Surrogate-model predictions (not simulated directly).

BiSc6S3 (P21/m) by ML-r2SCAN → cohesive energy 4.93 eV/atom
Cs2KV4Sn8S24 (P-1) by ML-r2SCAN+rVV10 → cohesive energy 4.01 eV/atom
rhombohedral TlLu11Th2(BO3)14 (R-3, #148) by ML-r2SCAN → cohesive energy 7.09 eV/atom
AgRuS3 (Pnma) by ML-r2SCAN+rVV10 → cohesive energy 4.13 eV/atom
monoclinic Mg4(BH4)(BO3)2F (P2_1/c, #14) by ML-r2SCAN+rVV10 → cohesive energy 5.22 eV/atom
Sc3Nb2ZnIn21Pt7 (P-6m2) by ML-r2SCAN → cohesive energy 3.91 eV/atom
orthorhombic BHfO (Fmmm, #69) by ML-r2SCAN → cohesive energy 7.17 eV/atom
tetragonal Zn8Cu (I4/mmm, #139) by ML-r2SCAN → cohesive energy 1.72 eV/atom